Surrogate-model predictions

| Formula | Space group | Case | Functional | Migration barrier [eV] |
|---|---|---|---|---|
| Y2O3 | Ia-3 | Sr migration by the interstitial mechanism, bixbyite, charge +2 | surrogate DFT-HSE06 | 1.71 |